Properties predicted by machine learning for possibly hypothetical materials (not first-principles results)

compound & symmetry & functional & binding energy E_pol of a hole polaron [meV] \\
\hline
In1 S2 Zn1 & I-42d, No. 122 & ML-DFT (r2SCAN) & 43 \\
Se4 Sr5 Te1 & I4/mmm, No. 139 & ML-r2SCAN+rVV10 and r2SCAN & 52 \\
YLuV2O8 & I-4m2 & ML-DFT (r2SCAN) & 369 \\
Ag1 O2 Sc1 & P63/mmc, No. 194 & ML-DFT (r2SCAN) & 155 \\
La1 O6 Te1 Y1 & P312, No. 149 & ML-r2SCAN+U & 321 \\
Ca4 S1 Se3 & P2/c, No. 13 & ML-r2SCAN+rVV10 and r2SCAN & 60 \\
AgBiGeS4 & Imma & ML-r2SCAN+rVV10 and r2SCAN & 34 \\
Ac1 B1 Eu2 O5 & Pc, No. 7 & ML-DFT (r2SCAN) & 280 \\
Al1 Ga1 Na2 S4 & I-4, No. 82 & ML-r2SCAN+rVV10 and r2SCAN & 84 \\
Ba3 Ca2 Mg1 S6 & C2/m, No. 12 & ML-r2SCAN+rVV10 and r2SCAN & 94 \\
As1 Ca1 Li1 O5 & P-1, No. 2 & ML-DFT (r2SCAN) & 394 \\
Hf1 O5 Y2 & Pnma, No. 62 & ML-DFT (r2SCAN) & 272 \\
Lu2 S4 Sr1 & Fd-3m, No. 227 & ML-DFT (r2SCAN) & 98 \\
RbGaTe2 & I-42d & ML-r2SCAN+rVV10 and r2SCAN & 20.7 \\
Cu2 Rb1 Se4 Ta1 & Ama2, No. 40 & ML-r2SCAN+rVV10 and r2SCAN & 25.1 \\
Ba2 F1 La1 N2 & Pnma, No. 62 & ML-DFT (r2SCAN) & 144 \\